All results below come from a machine-learned surrogate that estimates what the named method would give; none is a calculation or measurement. Some random noise has been added.

The ML-predicted r2SCAN functional places the best-site segregation energy (interface minus semiconductor interior) for an interface between amorphous SiO2 and Si(001) containing one Cl atom in an interstitial position (remark: an idealized interface; a learned potential made the glass) at -2.35 eV.
Within the ML-predicted r2SCAN approximation, the energy of segregation (dopant at the optimal interface site minus dopant in the semiconductor) for a single Cr interstitial at the junction of amorphous Al0.6Si0.4O1.7 and Si(001) (remark: an idealized interface; a learned potential made the glass) takes the value about -0.31 eV.
This section concerns an interface between NiGe and Si(110) containing a substitutional S atom (remark: an idealized interface), whose interface segregation energy (referenced to the dopant inside the semiconductor, negative if the best interface site attracts it) in ML-predicted r2SCAN is about -2.5 eV.
For the NbGe2/Si(110) heterointerface hosting a single Ag interstitial (remark: an idealized interface), we find the ML-predicted r2SCAN solute segregation energy (energy with the dopant at its preferred interface site less that with it in the semiconductor) to be -2.43 eV.
